# Surrogate-model predictions for known or invented materials (not simulated directly)

monoclinic Ag2Br8Pd (C2/m, no. 12) by ML-r²SCAN+rVV10 → enthalpy of formation -0.29 eV atom⁻¹
orthorhombic LaO12Y7 (I2_12_12_1, no. 24), one lanthanum and one yttrium atom with their lattice sites swapped, charge: 0 by ML-r²SCAN → energy required to interchange two atoms on nearby lattice sites -0.13 eV
orthorhombic Ca2SiO4(010)/rhombohedral Bi2Te3(0001) interface by ML-r²SCAN+rVV10 (remark: this method failed a lab check) → work of separation W_sep 0.38 J/m^2
orthorhombic N3NbSr2 (Cmc2_1, no. 36) by ML-r²SCAN → predicted energy gap 2.67 eV